Surrogate-model predictions

We ran estimated hybrid DFT (HSE06) on a nearest-neighbor N(C)–Cr(C) pair in 4H-SiC (space group P63mc, no. 186) and found that its binding energy (positive if they attract) (Cr_C(-1) + N_C(+1) → Cr_C–N_C(0)) is 0.81 eV. We ran ML-estimated hybrid DFT (HSE06) on a nearest-neighbor Na(i)–Cr(i) pair in Si and found that its binding energy (positive if they attract) (Cr_i(+1) + Na_i(+1) → Cr_i–Na_i(+2)) is -0.18 eV. When a nearest-neighbor F(i)–I(O) pair in monoclinic HfO2 is calculated with estimated hybrid DFT (HSE06) (remark: shallow levels aren't counted), the transition level above valence band (0/-2) is 5.24 eV.